Estimates from a network trained on simulations for materials that may not exist.

We ran ML-r²SCAN with HSE06 band edges on ScNi2Ga on AlAs(001) (remark: this method failed a lab check) and found that its electron Schottky barrier is 0.55 eV. We ran ML-r²SCAN with HSE06 band edges on a Bi/AlN (000-1) stack (remark: this method failed a lab check) and found that its electron Schottky barrier is 3.38 eV. We ran ML-r²SCAN with HSE06 band edges on a Pd3Sn/O-terminated diamond (111) stack (remark: this method failed a lab check) and found that its electron Schottky barrier is 3.98 eV. We ran ML-r²SCAN with HSE06 band edges on a RhPb/AlGaAs2 (001) stack (remark: this method failed a lab check) and found that its electron Schottky barrier is 1.03 eV.